Estimates for ideal, clean interfaces

Within ML-r2SCAN+rVV10, the cubic TiN(100)/rock-salt ThP(100) interface is found to have a work per unit area to separate the interface into two free surfaces of 1.17 J/m². Re(0001) bonded to BaO-terminated BaSnO3(001) was studied in ML-r2SCAN+rVV10 (remark: this method failed a lab check: a work of adhesion's change between two substrates), where its reversible work per unit area to separate the interface into two free surfaces equals 0.93 J/m². Within ML-r2SCAN+rVV10, the tetragonal Mo5Si3(110)/orthorhombic FeP2(010) interface (remark: this method failed a lab check: work of separation) is found to have a work per unit area to separate the interface into two free surfaces of 3.34 J/m². the rhombohedral RbHoS2(10-14)/cubic Li3Sb(111) interface was studied in ML-r2SCAN+rVV10, where its work per unit area to separate the interface into two free surfaces equals 0.77 J/m². Within ML-r2SCAN+rVV10, the hexagonal Hf2S(0001)/orthorhombic Ag2SeO4(011) interface (remark: this method failed a lab check: work of separation) is found to have a work per unit area to separate the interface into two free surfaces of 5.78 J/m². the hexagonal NbN(10-11)/bcc Nb(110) interface was studied in ML-r2SCAN+rVV10, where its work per unit area to separate the interface into two free surfaces equals 4.39 J/m². Within ML-r2SCAN+rVV10, the TiSi2(010) (Cmcm)/hexagonal Nb3Se4(11-20) interface is found to have a work per unit area to separate the interface into two free surfaces of 1.96 J/m². Within ML-r2SCAN+rVV10, the α-W(110)/tetragonal TlInSe2(100) interface (remark: this method failed a lab check: work of separation) is found to have a work per unit area to separate the interface into two free surfaces of 1.85 J/m². Within ML-r2SCAN+rVV10, the cubic Laves phase HfMo2(110)/tetragonal Y2BiO2(101) interface is found to have a work per unit area to separate the interface into two free surfaces of 2.57 J/m². the wurtz-stannite AgCd2GaS4(100)/cubic ScAuSn(110) interface was studied in ML-r2SCAN+rVV10, where its work per unit area to separate the interface into two free surfaces equals 1.46 J/m². Within ML-r2SCAN+rVV10, the orthorhombic BaPd(010)/cubic RuAl(100) interface is found to have a work per unit area to separate the interface into two free surfaces of 2.23 J/m². Within ML-r2SCAN+rVV10, the fcc Pd(110)/hexagonal Zr5Si3(10-10) interface is found to have a work per unit area to separate the interface into two free surfaces of 5.24 J/m².